Predictions of a model fitted to DFT for materials that may not exist

ML-r2SCAN+rVV10 run on palladium zirconium telluride PdZrTe3 (space group R-3m) finished: shear modulus of elasticity = 16 GPa
ML-r²SCAN run on Ta-W-Cu compound Ta4WCu (space group P4/mmm) finished: shear modulus of elasticity = 72 GPa